Estimates, from a fitted model

For each compound: ML-estimated compression modulus [GPa]; ML-estimated θ_D [K]; ML-estimated thermal conductivity [W/m·K]
SrFe₂As₁.₄Sb₀.₆ [I4/mmm, No. 139] = 61 246 2.19
TbSr₂ClO₄ = 86 354 2.51
Ba2ZnAg2(SeO)2 = 64 230 1.23
Sn₂Cl = 30.8 181 4.86
Ga₄Ni₃O₁₀ = 198 518 7.2
Nb₃.₈₇Ge₀.₁₃ = 181 279 27.2
F (fluorine) [P6₃/mmc, No. 194] = 3.87 156 2.47
Tb₂Bi₂S₇ = 57 227 0.84
Bi₃SeI = 34.2 133 0.53
LaMo₂Si₂C = 163 425 16.1
PbBiPt = 92 169 11.8
Ba2F11Re = 36.8 232 1.09
PtBiTaO₆ = 161 335 3.24
Al₀.₆₃Ga₀.₃₇PO₄ [C222₁, No. 20] = 21.4 419 3.38
Sm₁.₈Ho₀.₂Ir₂O₇ [Fd3̄m, No. 227] = 197 396 3.25
I₀.₈₉C₀.₆B₁.₄ = 46.3 305 17.7
LaPtGe₁.₆Si₀.₄ = 116 284 13.2
La₄.₉₅Sm₀.₀₅Ti₅O₁₇.₀₅ = 144 469 1.61
CsEuFe4P4 = 58 334 3.43
Ca2Cd17 = 50.0 210 33.5
CaRu9Ge4 = 213 346 7.7
LiHf [Immm, No. 71] = 54 236 25.2
EuNd₂O₄ = 111 350 2.22
Hf₈Pd = 113 212 9.8